Values estimated by a neural network (not first-principles results):

ML-r2SCAN with HSE06's shift gives amorphous Ni46Zn23Ba17B14 oxide (remark: a learned potential made the glass; this method failed a lab check) a predicted Tauc gap of 3.65 eV.

ML-r2SCAN with HSE06's shift predicts that a-Ta0.87Hf0.13O2.43 (remark: a learned potential made the glass; this method failed a lab check) has a predicted Tauc gap of 4.69 eV.

ML-r2SCAN with HSE06's shift predicts that a-In0.59S0.17Sb0.14Ga0.1 (remark: a learned potential made the glass; this method failed a lab check) has a predicted Tauc gap of 0.31 eV.

ML-r2SCAN with HSE06's shift gives amorphous Mg45B41Nb14 oxynitride with 47% N (remark: a learned potential made the glass; this method failed a lab check) a predicted Tauc gap of 3.64 eV.